Properties predicted by machine learning for materials that may not exist:

ML-r2SCAN+rVV10 with HSE06 band edges run on Ti2CCl2/1L BiOI contact (remark: this method failed a lab check) finished: electron Schottky barrier = 0.0 eV
ML-r2SCAN+rVV10 with HSE06 band edges run on Tl(0001)/1L h-BN contact (remark: this method failed a lab check) finished: electron Schottky barrier = 2.2 eV
ML-r2SCAN+rVV10 with HSE06 band edges run on ZrC(100)/1L SnO contact (remark: this method failed a lab check) finished: electron Schottky barrier = 1.8 eV
ML-r2SCAN+rVV10 with HSE06 band edges run on Sc(0001)/1L GaTe contact (remark: this method failed a lab check) finished: electron Schottky barrier = 0.9 eV
ML-r2SCAN+rVV10 with HSE06 band edges run on Pt(111)/1L HfSe2 contact (remark: this method failed a lab check) finished: electron Schottky barrier = 0.5 eV
ML-r2SCAN+rVV10 with HSE06 band edges run on monolayer MoSSe (S side down) on Ti(11-20) (remark: this method failed a lab check) finished: electron Schottky barrier = 1.1 eV
ML-r2SCAN+rVV10 with HSE06 band edges run on monolayer Bi2Se3 on WSi2(110) (remark: this method failed a lab check) finished: electron Schottky barrier = -0.7 eV
ML-r2SCAN+rVV10 with HSE06 band edges run on monolayer BiOBr on VSe2 (remark: this method failed a lab check) finished: electron Schottky barrier = 0.3 eV
ML-r2SCAN+rVV10 with HSE06 band edges run on Ti(11-20)/1L SnS2 contact (remark: this method failed a lab check) finished: electron Schottky barrier = 0.6 eV
ML-r2SCAN+rVV10 with HSE06 band edges run on Ru(10-10)/1L α-In2Se3 (tetrahedral In down) contact (remark: this method failed a lab check) finished: electron Schottky barrier = 0.2 eV
ML-r2SCAN+rVV10 with HSE06 band edges run on Mg(10-10)/1L GeS contact (remark: this method failed a lab check) finished: electron Schottky barrier = 0.6 eV
ML-r2SCAN+rVV10 with HSE06 band edges run on Pd(111)/1L phosphorene contact (remark: this method failed a lab check) finished: electron Schottky barrier = 0.5 eV